At the ML-r2SCAN meta-GGA level, Ni3Sb in contact with Ga2AsSb(110) shows an interface energy E_int of 0.50 J/m².